Surrogate-model predictions

## silicon, substitutional S on the Si site with a single Cl atom replacing Si as its nearest neighbour
ML-HSE06 results
remark: shallow levels aren't counted
CBM-referenced depth of ε(+1/0): 0.16 eV

## monoclinic ZrO2 in P21/c, Si on Zr's site next to interstitial C
ML-predicted HSE06 results
remark: shallow levels aren't counted
E_C − ε(+4/+2): 2.64 eV

## α-quartz SiO2, extra, interstitial O atom beside Sr at a Si site
ML-estimated HSE06 results
remark: shallow levels aren't counted
-2/-4 transition level relative to the CBM (downward): 2.07 eV

## monoclinic HfO2 in P21/c, Nb_Hf-Li_i complex
surrogate HSE06 results
remark: shallow levels aren't counted
transition level below conduction band (+2/+1): 2.21 eV

## α-Al2O3 in R-3c, Ni replacing an Al atom paired with a F atom at an interstitial site
surrogate HSE06 results
remark: shallow levels aren't counted
CBM-referenced depth of ε(+2/+1): 7.95 eV

## zincite (ZnO), C at an O site next to a K atom at an interstitial site
estimated HSE06 results
remark: shallow levels aren't counted
transition level below conduction band (+1/0): 1.07 eV

## 4H-SiC, single Sb atom replacing Si adjacent to O at an interstitial site
ML-HSE06 results
remark: shallow levels aren't counted
ε(+1/-1) measured down from the conduction band edge: 1.15 eV

## CuAu-I ordered InGaAs2 in P-4m2, Mo at a Ga site next to an extra, interstitial Co atom, an ordered alloy
ML-HSE06 results
remark: shallow levels aren't counted
transition level below conduction band (+2/+1): 0.48 eV